Estimates, from a fitted model

# ML-estimated bandgap [eV]; ML-estimated volume per atom [Å³]; ML-estimated electronic dielectric constant; ML-estimated incompressibility [GPa]
Rb$_2$TiCu$_2$Te$_4$: 1.31, 30.3, 6.5, 24
triclinic P$_{0.03}$V$_{0.97}$Zn$_2$BiO$_6$ [P-1]: 2.47, 13.05, 4.35, 75
Nd$_2$Mo$_3$O$_{12}$: 3.71, 15.25, 3.77, 63
tetragonal BiOBr$_{0.41}$I$_{0.59}$ [P4/nmm]: 1.83, 22.9, 7.1, 41
Y0.15Nd3.85Se3O4: 1.88, 19.71, 7.2, 80
Na$_2$Nb$_4$Se$_4$S$_{19}$: 1.67, 22.9, 6.1, 23
K4Si(AsTe3)4: 0.98, 34.5, 9.2, 16
V$_{0.9}$P$_{0.1}$Zn$_2$N$_3$: 2.17, 11.44, 7.0, 150